Estimates for ideal, clean interfaces

[estimated r²SCAN+rVV10] Ta(110) deposited on A15 W(100): work of separation = 5.67 J/m²
[estimated r²SCAN+rVV10] Pt₂Si(100) deposited on LaPd₃(100): work of separation = 3.23 J/m²
[estimated r²SCAN+rVV10] Nb₂O₅(111) deposited on BeSe(110): work of separation = 0.59 J/m²
[estimated r²SCAN+rVV10] LaMg₂(111) deposited on cubic La(110): work of separation = 1.92 J/m²
[estimated r²SCAN+rVV10] Ti₂O(0001) deposited on TiW(110) [bcc (110)]: work of separation = 4.69 J/m²
[estimated r²SCAN+rVV10] VH₂(111) deposited on cubic CuI(111)A (remark: this method failed a lab check: work of separation): work of separation = 0.45 J/m²
[estimated r²SCAN+rVV10] cubic HfO₂(110) deposited on Na₃As(0001): work of separation = 0.75 J/m²
[estimated r²SCAN+rVV10] Pna21 CdP2(110) on P63/mmc AgCoO2(0001): work of separation = 1.92 J/m²
[estimated r²SCAN+rVV10] MgGeN₂(010) deposited on WSe₂(0001): work of separation = 0.4 J/m²
[estimated r²SCAN+rVV10] PtSn(101̄0) deposited on ThRh₃(100): work of separation = 3.6 J/m²
[estimated r²SCAN+rVV10] Pmmn RuB2(110) on Fm-3m Tl2PtCl6(110) (remark: this method failed a lab check: work of separation): work of separation = 0.76 J/m²
[estimated r²SCAN+rVV10] NiB(010) deposited on CrSb(0001): work of separation = 3.28 J/m²
[estimated r²SCAN+rVV10] Ce(111) bonded to TaN-terminated TaN(0001) (ε-TaN structure) (remark: this method has passed no lab check, and failed one on pairs that react): work of separation = 3.71 J/m²
[estimated r²SCAN+rVV10] Ni₃Si(111) deposited on NiMnSb(111): work of separation = 3.56 J/m²
[estimated r²SCAN+rVV10] P6/mmm TiB2(10-12) on Fm-3m ErAs(100): work of separation = 2.07 J/m²
[estimated r²SCAN+rVV10] CoSn(202̄1) deposited on NiSi₂(110): work of separation = 2.31 J/m²
[estimated r²SCAN+rVV10] Zr₅Al₃C(101̄1) deposited on RbH(110) (remark: this method failed a lab check: work of separation): work of separation = 1.02 J/m²
[estimated r²SCAN+rVV10] AlInN₂(100) [wurtzite (11-20)] deposited on BaSrTi₂O₆(110) [perovskite (100)]: work of separation = 2.7 J/m²
[estimated r²SCAN+rVV10] BaPdS₂(110) deposited on SrF₂(110): work of separation = 0.64 J/m²
[estimated r²SCAN+rVV10] Zn(0001) on PbF2(111) (fluorite structure) (remark: this method failed a lab check: a work of adhesion's change between two substrates): work of separation = 0.42 J/m²
[estimated r²SCAN+rVV10] HoTl(110) deposited on CoSi₂(111): work of separation = 2.56 J/m²
[estimated r²SCAN+rVV10] Ba(110) bonded to Ta₂O₅(111) (B-type pentoxide type) (remark: this method failed a lab check: a work of adhesion's change between two substrates): work of separation = 1.55 J/m²
[estimated r²SCAN+rVV10] Ti(0001) on GaPO4(01−12) (berlinite structure) (remark: this method failed a lab check: a work of adhesion's change between two substrates): work of separation = 2.73 J/m²
[estimated r²SCAN+rVV10] Pb(001) bonded to VB(111) (CrB type) (remark: this method has passed no lab check, and failed one on pairs that react): work of separation = 1.72 J/m²
[estimated r²SCAN+rVV10] NbGa₃(001) deposited on YPt₂(111): work of separation = 3.33 J/m²
[estimated r²SCAN+rVV10] NaRhO₂(0001) deposited on cubic ZnS(110): work of separation = 0.59 J/m²
[estimated r²SCAN+rVV10] Sc(0001) bonded to VC(001) (rock salt type) (remark: this method has passed no lab check, and failed one on pairs that react): work of separation = 3.58 J/m²
[estimated r²SCAN+rVV10] LaMg(100) deposited on Mo₃Si(100): work of separation = 2.85 J/m²
[estimated r²SCAN+rVV10] Mg(101̄1) deposited on ZnSnO₃(112̄0) (remark: this method failed a lab check: work of separation): work of separation = 2.71 J/m²
[estimated r²SCAN+rVV10] CoB(001) deposited on BaTiF₆(011̄2) (remark: this method failed a lab check: work of separation): work of separation = 0.74 J/m²
[estimated r²SCAN+rVV10] rhombohedral MoS₂(0001) deposited on AgLaOS(001): work of separation = 0.7 J/m²
[estimated r²SCAN+rVV10] Fe(110) bonded to Mo-terminated Mo₃Si(001) (A15 type) (remark: this method has passed no lab check, and failed one on pairs that react): work of separation = 4.98 J/m²